Approximate values from a learned model for possibly hypothetical materials (not first-principles results):

With ML-r2SCAN, we obtain for a Ti2Ga3 contact on 4H-SiC(0001) an interface energy of 1.63 J/m².
Calculations on melt-quenched amorphous As31Si16Se53 with ML-HSE06 (remark: a learned potential made the glass) yield an estimated gap without tail states of 2.43 eV.